Estimated by a model fitted to DFT

At the ML-r²SCAN+rVV10 level, Pm-3m ScAl3(100) on P-3m1 TiSe2(0001) shows a work per unit area to separate the interface into two free surfaces of 1.23 J m⁻².
According to ML-r²SCAN+rVV10, P63/mmc MnAs(10-11) on I4/m Nb5Se4(110) has a work per unit area to separate the interface into two free surfaces of 1.43 J m⁻².
According to ML-r²SCAN+rVV10, a film of I4/mmm NbGa3 (101) on Pm-3m HfIr3 (100) has a work per unit area to separate the interface into two free surfaces of 4.72 J m⁻².
At the ML-r²SCAN+rVV10 level, a film of P42/mnm RuO2 (100) on Fm-3m Rb2Te (110) (remark: this method failed a lab check: work of separation) shows a work per unit area to separate the interface into two free surfaces of 0.81 J m⁻².